At the ML-DFT-r2SCAN level, monoclinic B8O (space group P21/m, no. 11) shows a hole effective mass of 0.6 m_0.
At the ML-DFT-r2SCAN level, tetragonal TaNi2Rh (space group P4/mmm, no. 123) shows a bulk elastic modulus of 257 GPa.
According to ML-DFT-r2SCAN, ScZr/amorphous ZrO2, with 7 O/nm² at the interface (remark: a learned potential made the glass) has an unrelaxed Wad of 3.8 J/m².
At the ML-DFT-r2SCAN level, orthorhombic CsNa2NpO5 (space group Immm, no. 71) (remark: without LO-TO splitting) shows a highest optical phonon frequency at Γ of 749 1/cm.
At the ML-DFT-r2SCAN level, orthorhombic CrGaB (space group Cmcm, no. 63) shows a formation enthalpy of -0.2 eV/atom.
According to ML-DFT-r2SCAN, Mn/amorphous Al2O3, with 4.5 O/nm² at the interface (remark: a learned potential made the glass) has an unrelaxed Wad of 2.0 J/m².
At the ML-r2SCAN+rVV10 level, monolayer ZrNCl contacted by NiSi2 (110) shows a work per unit area to rigidly separate the interface of 0.3 J/m².
At the ML model of a dielectric-dependent hybrid + spin-orbit coupling level, KNbO3/KTaxNb1−xO3 (x = 0.75) (substrate: NdScO3(001)) (remark: this method failed a lab check) shows a CBO (KTa0.75Nb0.25O3 − KNbO3) of 0.4 eV.
At the ML-r2SCAN with hybrid band edges level, amorphous B0.7Sr0.3O1.35 on InAlAs2 (remark: a learned potential made the glass; this method failed a lab check) shows an electron barrier height of 2.5 eV.
At the ML-r2SCAN+rVV10 level, triclinic C16H15N3O2Te (space group P-1, no. 2) shows a hole effective mass of 7 m_0.
According to an ML model of a dielectric-dependent hybrid + spin-orbit coupling, BaSnO3/LaInO3 (substrate: BaSnO3(001)) (remark: this method failed a lab check) has a CBO (LaInO3 − BaSnO3) of 2.3 eV.
At the ML-r2SCAN+rVV10 with HSE06 band edges level, orthorhombic perovskite-structured LaScO3 (010) with an Al3Sc (111) overlayer shows an electron injection barrier of 2.3 eV.
According to ML-DFT-r2SCAN, NbCo on amorphous ZrO2 (remark: a learned potential made the glass) has an unrelaxed Wad of 3.1 J/m².
According to ML-DFT-r2SCAN, Ta-Si-La-O-N glass (cation ratio Ta:Si:La = 67:29:4, N/(N+O) = 0.08) (remark: a learned potential made the glass) has a predicted Eg including tail states of 3.2 eV.
According to ML-r2SCAN+rVV10 with HSE06 band edges, monolayer GeS contacted by Al (111) (remark: this method failed a lab check) has an electron injection barrier of 0.9 eV.
At the ML-r2SCAN+rVV10 level, C10H12Cl4N2Pb (space group C2/m) shows an average electron effective mass of 2.0 m_0.